Surrogate-model predictions

When a ScAl<sub>3</sub> (110)/LaZn (100) junction is calculated with estimated r2SCAN+rVV10, the work of separation W<sub>sep</sub> is 2.38 J m⁻².

When a Nb<sub>3</sub>B<sub>2</sub> (110)/ZrB<sub>2</sub> (10-11) junction is calculated with estimated r2SCAN+rVV10, the work of separation W<sub>sep</sub> is 4.57 J m⁻².

We ran estimated r2SCAN+rVV10 on a CuZn (110) coating on LaInO<sub>3</sub> (001) (orthorhombic perovskite type) (remark: this method failed a lab check: a work of adhesion's change between two substrates) and found that its work of separation W<sub>sep</sub> is 1.38 J m⁻².

When P4/mmm MnIr(110) on Fm-3m InTe(100) is calculated with estimated r2SCAN+rVV10, the work of separation W<sub>sep</sub> is 2.12 J m⁻².

We ran estimated r2SCAN+rVV10 on Pm-3m HfRu(100) on I4/mmm Ca4As2O(001) (remark: this method failed a lab check: work of separation) and found that its work of separation W<sub>sep</sub> is 2.21 J m⁻².

We ran estimated r2SCAN+rVV10 on I-4 Cu2ZnSnSe4(100) on Pnma CaSnO3(010) and found that its work of separation W<sub>sep</sub> is 0.49 J m⁻².

We ran estimated r2SCAN+rVV10 on a SiTe<sub>2</sub> (10-10)/ZrTe (11-20) junction and found that its work of separation W<sub>sep</sub> is 1.65 J m⁻².

When a Ta (100)/TaC (100) junction is calculated with estimated r2SCAN+rVV10, the work of separation W<sub>sep</sub> is 5.3 J m⁻².

We ran estimated r2SCAN+rVV10 on Im-3m W(110) on Pnma BaH2(011) (remark: this method failed a lab check: work of separation) and found that its work of separation W<sub>sep</sub> is 1.9 J m⁻².

We ran estimated r2SCAN+rVV10 on a trigonal Si<sub>3</sub>N<sub>4</sub> (10-10)/Bi<sub>2</sub>Al<sub>4</sub>O<sub>9</sub> (010) junction and found that its work of separation W<sub>sep</sub> is 2.68 J m⁻².

When an InSb (110)/Na<sub>2</sub>O (110) junction is calculated with estimated r2SCAN+rVV10, the work of separation W<sub>sep</sub> is 0.78 J m⁻².

We ran estimated r2SCAN+rVV10 on CuZn(110) on MgSiN2(100) (β-NaFeO2 structure) (remark: this method failed its lab check) and found that its work of separation W<sub>sep</sub> is 1.64 J m⁻².

We ran estimated r2SCAN+rVV10 on an In<sub>4</sub>Se<sub>3</sub> (010)/BaPbO<sub>3</sub> (001) junction and found that its work of separation W<sub>sep</sub> is 0.8 J m⁻².

We ran estimated r2SCAN+rVV10 on a HfSi (001)/TaSb<sub>2</sub> (001) junction and found that its work of separation W<sub>sep</sub> is 2.71 J m⁻².

When an YAg (100)/Ti<sub>8</sub>Se<sub>3</sub> (001) junction is calculated with estimated r2SCAN+rVV10, the work of separation W<sub>sep</sub> is 2.47 J m⁻².

When Im-3m Li(100) on I41/a SrWO4(001) is calculated with estimated r2SCAN+rVV10 (remark: this method failed a lab check: work of separation), the work of separation W<sub>sep</sub> is 0.81 J m⁻².

We ran estimated r2SCAN+rVV10 on a CoAl (110) coating on MoSi<sub>2</sub> (001) (molybdenum disilicide type) (remark: this method has passed no lab check, and failed one on pairs that react) and found that its work of separation W<sub>sep</sub> is 3.83 J m⁻².

When I-4 Zr3Te(100) on Pm-3m PrCd(110) is calculated with estimated r2SCAN+rVV10, the work of separation W<sub>sep</sub> is 2.12 J m⁻².

When a Cu<sub>2</sub>CdSiTe<sub>4</sub> (110)/Cu<sub>2</sub>ZnSiTe<sub>4</sub> (110) junction is calculated with estimated r2SCAN+rVV10, the work of separation W<sub>sep</sub> is 1.18 J m⁻².

When a ZrGe<sub>2</sub> (010)/MnO<sub>2</sub> (100) junction is calculated with estimated r2SCAN+rVV10 (remark: this method failed a lab check: work of separation), the work of separation W<sub>sep</sub> is 3.02 J m⁻².

We ran estimated r2SCAN+rVV10 on a ZnTe (110)/HoNiSb (110) junction and found that its work of separation W<sub>sep</sub> is 1.52 J m⁻².

We ran estimated r2SCAN+rVV10 on Fm-3m Ir(110) on P21/c LaTaO4(001) (remark: this method failed a lab check: work of separation) and found that its work of separation W<sub>sep</sub> is 1.71 J m⁻².

When a Ge (110)/CaTiO<sub>3</sub> (010) junction is calculated with estimated r2SCAN+rVV10, the work of separation W<sub>sep</sub> is 0.77 J m⁻².

We ran estimated r2SCAN+rVV10 on a FeP<sub>2</sub> (010)/InP (110) junction and found that its work of separation W<sub>sep</sub> is 1.07 J m⁻².

We ran estimated r2SCAN+rVV10 on a c-BN (100)/ferroelectric orthorhombic HfO<sub>2</sub> (100) junction and found that its work of separation W<sub>sep</sub> is 4.95 J m⁻².

We ran estimated r2SCAN+rVV10 on a NiSi (011)/Cu (100) junction and found that its work of separation W<sub>sep</sub> is 3.11 J m⁻².

When a Co<sub>2</sub>Si (100)/InN (10-10) junction is calculated with estimated r2SCAN+rVV10 (remark: this method failed a lab check: work of separation), the work of separation W<sub>sep</sub> is 2.58 J m⁻².

We ran estimated r2SCAN+rVV10 on Cu(001) on YF3(010) (β-YF3 structure) (remark: this method failed a lab check: a work of adhesion's change between two substrates) and found that its work of separation W<sub>sep</sub> is 0.43 J m⁻².

When a TiAl<sub>3</sub> (001)/Ir (111) junction is calculated with estimated r2SCAN+rVV10, the work of separation W<sub>sep</sub> is 5.32 J m⁻².

When a TiAl (101)/TiSi (110) junction is calculated with estimated r2SCAN+rVV10, the work of separation W<sub>sep</sub> is 3.05 J m⁻².

When a Re (0001)/CaF<sub>2</sub> (110) junction is calculated with estimated r2SCAN+rVV10 (remark: this method failed a lab check: work of separation), the work of separation W<sub>sep</sub> is 0.54 J m⁻².

When a hexagonal NbN (10-10)/KLaS<sub>2</sub> (10-14) junction is calculated with estimated r2SCAN+rVV10 (remark: this method failed a lab check: work of separation), the work of separation W<sub>sep</sub> is 0.62 J m⁻².